Machine-learning estimates (not simulated directly).

Within ML-r2SCAN meta-GGA, La₃Al₄Ge₄ (C2/m, #12) is found to have an incompressibility of 72 GPa.
Within ML-r2SCAN+rVV10, P41212 SiO2(001) on Fm-3m Li2Te(110), fit 4 (remark: this method failed a lab check) is found to have a work per unit area to separate the interface into two free surfaces of 1.51 J/m².
Within ML-r2SCAN with HSE06 band edges, a missing magnesium atom in CaYMgNbO₆ (P2₁, #4) (at the defect's most favorable μ limit) (remark: further charges may be stable) is found to have a defect formation energy at mid-gap of 1.47 eV.
Within ML-r2SCAN meta-GGA, Zr₄PdPt₂ (R3̄m, #166) is found to have an incompressibility of 150 GPa.